Estimated by a model fitted to DFT

According to ML-predicted r²SCAN+rVV10, Cd(0001)/Al-terminated V2AlC(0001) (remark: this method has passed no lab check, and failed one on pairs that react) has a work of interfacial separation per unit area of 1.4 J/m^2.